Machine-learning estimates, not calculations

When P63/mmc Co(10-11) on I4/mmm NbPd3(001) is calculated with surrogate r2SCAN+rVV10, the interface separation energy is 4.7 J m⁻².
We ran surrogate r2SCAN+rVV10 on Sn(101) covered by TbAs(100) and found that its interface separation energy is 0.8 J m⁻².
When Ni(001) bonded to FeB-type HfSi(210) is calculated with surrogate r2SCAN+rVV10 (remark: this method has passed no lab check, and failed one on pairs that react), the work of interfacial separation per unit area is 4.2 J m⁻².
We ran surrogate r2SCAN+rVV10 on Pa(110) covered by Th(100) and found that its interface separation energy is 2.5 J m⁻².
When Ba(110) on CaO(001) (rock salt structure) is calculated with surrogate r2SCAN+rVV10 (remark: this method failed a lab check: a work of adhesion's change between two substrates), the work of interfacial separation per unit area is 0.4 J m⁻².
When In2Si2O7(110) covered by Co2Si(100) is calculated with surrogate r2SCAN+rVV10 (remark: this method failed a lab check: work of separation), the interface separation energy is 2 J m⁻².
When P-3m1 MgBr2(0001) on R-3m TlErS2(0001) is calculated with surrogate r2SCAN+rVV10, the interface separation energy is 0.2 J m⁻².
We ran surrogate r2SCAN+rVV10 on YPt2(110) covered by LuS(100) and found that its interface separation energy is 2.6 J m⁻².
When Re(10-10) covered by YbIn(111) is calculated with surrogate r2SCAN+rVV10, the interface separation energy is 3.2 J m⁻².
When Hf5Ge3(10-11) covered by Hf5Al3N(10-11) is calculated with surrogate r2SCAN+rVV10, the interface separation energy is 3.8 J m⁻².
When Zr(10-10) covered by TaSi2(0001) is calculated with surrogate r2SCAN+rVV10, the interface separation energy is 4.1 J m⁻².
We ran surrogate r2SCAN+rVV10 on Cu2ZnSiTe4(001) covered by InP(100) and found that its interface separation energy is 1.3 J m⁻².
We ran surrogate r2SCAN+rVV10 on SiC(110) [F-43m] covered by NdSb(100) (remark: this method failed a lab check: work of separation) and found that its interface separation energy is 1.9 J m⁻².
We ran surrogate r2SCAN+rVV10 on TiS2(0001) covered by Bi4Se3(0001) (remark: this method failed a lab check: work of separation) and found that its interface separation energy is 0.4 J m⁻².
We ran surrogate r2SCAN+rVV10 on Ba4Sb2O(001) covered by Y2BiO2(001) (remark: this method failed a lab check: work of separation) and found that its interface separation energy is 0.9 J m⁻².
We ran surrogate r2SCAN+rVV10 on Fm-3m Ag(111) on Fdd2 Y3Ge5(010) and found that its interface separation energy is 1.6 J m⁻².
We ran surrogate r2SCAN+rVV10 on YCo5(0001) covered by BaNbO3(111) and found that its interface separation energy is 3.3 J m⁻².
When P42/mnm IrO2(100) on Pm-3m CsHgF3(100) is calculated with surrogate r2SCAN+rVV10 (remark: this method failed a lab check: work of separation), the interface separation energy is 1.6 J m⁻².
When SrSb2O6(10-11) covered by Os(0001) is calculated with surrogate r2SCAN+rVV10 (remark: this method failed a lab check: work of separation), the interface separation energy is 1.7 J m⁻².
We ran surrogate r2SCAN+rVV10 on Fm-3m Cu(110) on P6/mmm ScB2(0001) and found that its interface separation energy is 4.1 J m⁻².
When RbSmS2(10-14) covered by CrO2(110) is calculated with surrogate r2SCAN+rVV10 (remark: this method failed a lab check: work of separation), the interface separation energy is 1 J m⁻².
When Pa(101) covered by NdSb(100) is calculated with surrogate r2SCAN+rVV10, the interface separation energy is 2 J m⁻².
When ZnCN2(110) covered by Nd2O3(0001) is calculated with surrogate r2SCAN+rVV10, the interface separation energy is 0.9 J m⁻².
When K(110) bonded to C40-type TaSi2(10−11) is calculated with surrogate r2SCAN+rVV10 (remark: this method has passed no lab check, and failed one on pairs that react), the work of interfacial separation per unit area is 1 J m⁻².